LaBi$_6$ (0001) in R$\bar{3}$
functional: ML-DFT (r2SCAN)
surface energy σ: 0.23 J m-2

Ag4BiIn3(SeO4)8 in C2/m, (31-1) surface
functional: ML-DFT (r2SCAN)
surface energy σ: 0.36 J m-2

Li2CaPN3 in C2/c, (10-1) surface
functional: ML-DFT-PBEsol
surface energy σ: 0.92 J m-2

HgTl$_2$ (001) in I4/mmm
functional: ML-r2SCAN+rVV10
surface energy σ: 0.46 J m-2